A fitted model's guesses (not simulated directly):

When La5Co3 (P4/mmm) is calculated with ML-r²SCAN, the bulk modulus K is 39.7 GPa.